# Output of a DFT surrogate for materials that may not exist (not first-principles results)

We ran ML-DFT (r2SCAN) on Ag3Al on amorphous Al2O3 with 4.5 O/nm² between them (remark: a learned potential made the glass; this method failed a lab check) and found that its effective work function is 4.94 eV.
We ran ML-r2SCAN+rVV10 on Y8CTe3S3 (R-3m, no. 166) and found that its estimated band gap is 0.00 eV.
When a Li dopant on a Ca site in double perovskite ScCa2SbO6 is calculated with ML-hybrid DFT (HSE06) (remark: further charges may be stable), the transition level above valence band (0/-1) is 0.72 eV.
We ran ML-r2SCAN+rVV10 on the (101) surface plane of Bi2Ca4S (I41/acd, no. 142) (from the bulk band edges) and found that its ionization energy is 3.21 eV.
We ran ML-r2SCAN+rVV10 on Zn(0001) on Nb-ended Nb2AlC(0001) (211 MAX structure) (remark: this method failed a lab check) and found that its work of separation is 3.51 J/m².
When a CaAgAs(10-10) (P-62m)/Si(100) (Fd-3m) stack is calculated with ML-r2SCAN+rVV10 with HSE06 band edges, the valence offset (film less substrate) is 0.67 eV.
When the (110) surface plane of VCa6As3O16 (P21/c, no. 14) is calculated with ML-DFT (r2SCAN), the ionization energy is 5.65 eV.
When Te vacancy in InSiTe3 (P-31m) (in the growth that favours it most) is calculated with ML-r2SCAN+rVV10 with HSE06 band edges (remark: further charges may be stable), the formation energy with Fermi level in mid gap is 1.50 eV.
We ran ML-r2SCAN+rVV10 on a stack of two NbTe2 monolayers (remark: this method failed a lab check) and found that its work of separation is 0.452 J/m².
We ran ML-r2SCAN+rVV10 with HSE06 band edges on the TiIr3(100) (Pm-3m)/CaCl2(100) (Pnnm) contact (remark: this method failed a lab check) and found that its electron barrier is 3.17 eV.
When WCoSr2O6 (I-4, no. 82) is calculated with ML-r2SCAN+U, the shear modulus is 58 GPa.
We ran ML-DFT (r2SCAN) on the Ru impurity in Ni at T = 650 K and found that its free energy of segregation to grain boundaries is -0.23 eV.
We ran ML-DFT (r2SCAN) on the (211) surface plane of Os2IrO6 (Pnnm, no. 58) and found that its surface energy is 1.75 J/m².
We ran an ML model of a dielectric-dependent hybrid+SOC on the Ba0.5Sr0.5Hf0.25Ti0.75O3/BaZr0.5Ge0.5O3 heterojunction, pseudomorphic on SrTiO3(001) (remark: this method failed a lab check) and found that its hole barrier from the first layer into the second is 0.38 eV.
When the PtCoO2(0001) (R-3m)/NaF(100) (Fm-3m) contact, fit 2 is calculated with ML-r2SCAN+rVV10 with HSE06 band edges (remark: this method failed a lab check), the electron barrier is 2.33 eV.
We ran ML-r2SCAN with HSE06's shift on amorphous SiO2-Li2O (molar ratio 76.5:23.5) (remark: a learned potential made the glass; this method failed a lab check) and found that its estimated Tauc gap is 6.73 eV.
We ran ML-r2SCAN+rVV10 with HSE06 band edges on Pna21 ZnCl2(010) on F-43m AlSb(110) and found that its valence offset (film less substrate) is -3.51 eV.
We ran ML-r2SCAN+rVV10 with HSE06 band edges on interstitial H in BaB2Se4 (Cccm) (remark: further charges may be stable) and found that its transition level above valence band (0/-1) is 1.28 eV.
We ran ML-hybrid DFT (HSE06) on N on Si's site in CaSi7N10 (Pc) (remark: further charges may be stable) and found that its transition level above valence band (0/-1) is 2.57 eV.
We ran ML-RPBE on the (10-1) surface of Pd8AlTe2 (C2/m) and found that its adsorption energy of N by RPBE is 1.28 eV.
When amorphous Se28Ga7Sb5S60 is calculated with ML-r2SCAN+D3 (remark: a learned potential made the glass), the estimated gap without tail states is 1.55 eV.
When L21 GaVRu2 is calculated with ML-r2SCAN+rVV10, the shear modulus is 137 GPa.
When S_i diffusion in ZnCd3S4 (I-42m, no. 121) (path: the easiest) is calculated with ML-r2SCAN on a learned potential's paths, the migration barrier is 0.52 eV.
When amorphous Si79La16Sc5 oxynitride with 8% N is calculated with ML-hybrid DFT (HSE06) (remark: a learned potential made the glass), the estimated gap with tail states is 5.03 eV.
We ran ML-r2SCAN and r2SCAN+rVV10 on SnMn2S6 (C2/m, no. 12) and found that its static dielectric constant is 17.9.
When the (001) surface of BaLa2Sb2 (P4/mbm) is calculated with an ML model of the study of adsorption in HSE06+D4 (starting from r2SCAN's structures), the adsorption energy of S by HSE06+D4 is -3.46 eV.
When amorphous S43Ge23Si22Ga6Se6 is calculated with an ML model of a learned potential, the density is 2.77 g/cm³.
We ran ML-DFT (r2SCAN) on the (0001) surface plane of In2S3 (R-3m, no. 166) and found that its adsorption energy of H by r2SCAN is 0.90 eV.
We ran ML-r2SCAN+rVV10 on Rb2In2Sb2H20C28O9 (P21, no. 4) and found that its electron effective mass is 3.1 electron masses.
When ZrGe(001) (Pnma) on HfGeTe4(010) (Cmc21) is calculated with ML-r2SCAN+rVV10 (remark: this method failed a lab check), the work of separation is 0.80 J/m².
When SrGe on diamond(001) is calculated with ML-DFT (r2SCAN), the interface energy is 4.22 J/m².
When MgBeNF (R-3m) is calculated with ML-DFT (r2SCAN), the formation energy is -2.13 eV per atom.